Estimates, from a fitted model

For each compound: ML-estimated thermal conductivity λ [W/(m K)]; ML-estimated characteristic Debye temperature [K]; ML-estimated ΔH_f [eV/atom]; ML-estimated highest phonon frequency [cm⁻¹]
Zr1.12Ir0.784Mo0.196Sb0.9: 3.41 255 -0.84 250
WSe1.98S0.02: 28.5 232 -0.64 330
Cd0.94Zn0.06F2: 2.93 317 -2.44 370
LaSnSeO: 6.9 224 -2.21 450
Sr1.84La0.16FeSbO6: 3.48 475 -2.50 750
SnCoCu: 30.9 326 -0.04 260
Si3N3.71O0.088S0.132: 33.3 909 -1.29 1100
MgP2Ge: 21.5 400 -0.41 400